Machine-learning estimates, not calculations

surrogate DFT-HSE06 gives v_Zn-F_S in zincblende ZnS [#216] a binding energy (positive if they attract) (F_S(+1) + v_Zn(-2) → F_S–v_Zn(-1)) of 1.81 eV.

estimated DFT-HSE06 predicts that C_i-Al_Zn in sphalerite ZnTe has a binding energy (positive if they attract) (Fermi level at the conduction band's bottom) of 1.19 eV.

ML-estimated DFT-HSE06 gives Mn_i-C_N in h-BN [#194] a binding energy (positive if they attract) (C_N(-1) + Mn_i(0) → C_N–Mn_i(-1)) of 0.79 eV.

ML-DFT-r2SCAN gives Si migration by the interstitial mechanism in SnO [P4/nmm] (tetragonal, charge +2) a migration barrier of 1.1 eV.

ML-DFT-HSE06 gives Ta_Ce-La_Ce in ceria (CeO2) [#225] a binding energy (positive if they attract) (between neutral defects) of 3.02 eV.

ML-estimated DFT-HSE06 predicts that Mg_Sc-C_O in cubic Sc2O3 [#206] (remark: shallow levels aren't counted) has a transition level above valence band (0/-1) of 3.52 eV.

ML-DFT-HSE06 predicts that Cu_Hf-Ba_Hf in monoclinic HfO2 has a binding energy (positive if they attract) (Fermi level at mid-gap) of 0.19 eV.

ML-predicted DFT-HSE06 gives Sb_Ge-Ga_Ge in diamond-cubic Ge a binding energy (positive if they attract) (Ga_Ge(-1) + Sb_Ge(+1) → Ga_Ge–Sb_Ge(0)) of 0.44 eV.